Output of a DFT surrogate for real and hypothetical materials

We ran ML-HSE06 on Cu$_{3}$KCl$_{6}$ (C2/m, monoclinic) and found that its predicted band gap is 0.33 eV.
We ran ML-r2SCAN on CeFe2Ge2(001) (No. 139) and found that its WF is 2.35 eV.
When ZrHo$_{2}$S$_{5}$ (Pnma, orthorhombic) is calculated with ML-r2SCAN and HSE06, the static relative permittivity is 17.4.
We ran ML-r2SCAN+rVV10 with HSE06 band edges on hexagonal TlInS$_{2}$(0001) covered by orthorhombic Cr$_{3}$C$_{2}$(001) (remark: this method failed a lab check) and found that its n-type SBH is -0.17 eV.
When the (102) surface plane of Mo$_{3}$Al$_{4}$Ti (Pmmm, orthorhombic) is calculated with ML-r2SCAN, the OOH adsorption energy (r2SCAN) is 2.18 eV.
When Ti$_{4}$HfTe$_{8}$ (Pbcn, orthorhombic) is calculated with ML-r2SCAN+rVV10, the shear modulus μ is 34.0 GPa.
When Cs3YSc2Se6 (Cm) is calculated with ML-r2SCAN+rVV10, the average lattice thermal conductivity κ$_{L}$ at room temperature without isotope scattering (Boltzmann transport equation, r2SCAN) is 1.57 W m-1 K-1.
When a NbPt$_{2}$/AlN(10-10) Schottky contact is calculated with ML-r2SCAN with HSE06 band edges (remark: this method failed a lab check), the n-type SBH is 2.98 eV.
When NaInAl2Se4 (I422) (at 300 K) is calculated with ML-r2SCAN+rVV10, the isotopically pure lattice thermal conductivity is 1.00 W m-1 K-1.
When LaGe on CdSe(000-1) is calculated with ML-r2SCAN, the interfacial energy per unit area (γ$_{int}$) is -1.54 J/m^2.
We ran ML-r2SCAN+rVV10 with HSE06 band edges on Pm-3m LaAlO3(110) on I4/mmm BaO2(110), fit 4 and found that its valence band offset ΔE$_{v}$ (positive if lower in BaO$_{2}$) is -0.68 eV.
When Ta(110)/1L PdS$_{2}$ is calculated with ML-r2SCAN+rVV10 with HSE06 band edges (remark: this method failed a lab check), the n-type SBH is 1.31 eV.
We ran ML-r2SCAN+rVV10 on hcp Er(10-11)/tetragonal InGaAs$_{2}$(112) [zincblende (110)], lattice match 3 (remark: this method failed a lab check) and found that its ideal work of separation is 2.49 J/m^2.
We ran ML-r2SCAN+rVV10 on the $\mathrm{V_{Te}}$[0] defect in AuBa$_{2}$Te$_{3}$ (Cmcm, orthorhombic) (μ_Te at the Te-rich limit) and found that its defect formation energy is 0.75 eV.
We ran ML-r2SCAN+D3 on amorphous As49Sb17Si6S28 (remark: a learned potential made the glass) and found that its energy of formation (E$_{form}$) is -0.06 eV atom⁻¹.
When AlSc$_{2}$Cu$_{3}$O$_{6}$ (C2/m, monoclinic) is calculated with ML-r2SCAN (remark: without LO-TO splitting), the highest phonon wavenumber at q = 0 (without LO–TO splitting) is 743 cm^-1.
We ran ML-RPBE on the (110) surface of MnWSi (I4mm) and found that its energy of adsorption of CO (GGA-RPBE) is -1.82 eV.
When Ru(0001) on CoSi2(111) (fluorite structure) is calculated with ML-r2SCAN+rVV10 (remark: this method failed a lab check), the ideal work of separation is 4.46 J/m^2.
We ran ML-r2SCAN with HSE06 band edges on HfPd3 on 3C-SiC(001) (remark: this method failed a lab check) and found that its n-type SBH is 0.70 eV.
We ran ML-r2SCAN+rVV10 on cubic CaF$_{2}$(111)/orthorhombic PbO(100) (remark: this method failed a lab check) and found that its ideal work of separation is 0.25 J/m^2.
We ran ML-r2SCAN+rVV10 with HSE06 band edges on the $\mathrm{N_{S}}$ defect in SnRb$_{3}$S$_{3}$ (C2/m, monoclinic) (remark: further charges may be stable) and found that its (+/0) defect level above the top of the valence band is 0.69 eV.
We ran ML-r2SCAN on the (105) surface plane of Zr$_{3}$HfC (Pnma, orthorhombic) and found that its WF is 3.54 eV.
We ran ML-r2SCAN on La7YHf7IO32 (P1) and found that its shear modulus μ is 65 GPa.
When Ba$_{3}$Si$_{2}$As$_{4}$ (Imm2, orthorhombic) is calculated with ML-r2SCAN, the average linear thermal expansion coefficient at room temperature is 13.9 ppm/°C.
When the (10-2) surface plane of Al$_{3}$Co$_{6}$Ru (P2$_{1}$/m, monoclinic) is calculated with ML-RPBE, the ΔE_O (RPBE) is -0.38 eV.
When the $\mathrm{Bi_{Pb}}$ defect in palmierite (K$_{2}$PbS$_{2}$O$_{8}$) is calculated with ML-HSE06 (remark: further charges may be stable), the acceptor ionization energy (0/−) is 4.72 eV.
We ran ML-r2SCAN+rVV10 on Bi$_{2}$TlIn$_{2}$ (Ibam, orthorhombic) and found that its ħω_p is 4.76 eV.
We ran ML-r2SCAN on Na$_{4}$CaSb (C2/m, monoclinic) and found that its ħω_p is 3.14 eV.
When amorphous Si66B25Ba9 oxynitride with 6% N is calculated with ML-r2SCAN+rVV10 (remark: a learned potential made the glass), the density is 2.57 g/cm³.
When RuCu on amorphous SiO2 is calculated with ML-r2SCAN (remark: a learned potential made the glass), the work of separation with slabs frozen at the interface geometry is 0.55 J/m^2.
When the (100) surface plane of Tb$_{2}$SrTe$_{3}$Se (Im-3m, cubic) is calculated with ML-r2SCAN+rVV10 (remark: 4f levels left out), the E$_{vac}$ − E$_{VBM}$ is 5.20 eV.
When TaAu$_{2}$F$_{3}$ (C2/m, monoclinic) is calculated with ML-r2SCAN, the bulk modulus is 44.3 GPa.